Within ML-HSE06 + SOC, the interface of In0.25Ga0.75As0.6875Sb0.3125 with In0.1875Al0.6875Ga0.125As (substrate: InP(110)) (remark: this method failed a lab check) is found to have a valence-band edge of In0.25Ga0.75As0.6875Sb0.3125 above that of In0.1875Al0.6875Ga0.125As of 0.61 eV.

Within ML-r²SCAN with HSE06's shift, amorphous Ge49Ga8Te43 (remark: a learned potential made the glass; this method failed a lab check) is found to have an estimated band gap energy by the Tauc method of 0.43 eV.

Within ML-r²SCAN+D3, amorphous Si8Sb7Te85 (remark: a learned potential made the glass) is found to have a formation energy of 0.08 eV/atom.

N on Se's site in BaSe2 (C2/c) was studied in ML-r²SCAN+rVV10 with HSE06 band edges (remark: further charges may be stable), where its (-1/0) level relative to the valence band maximum equals 1.23 eV.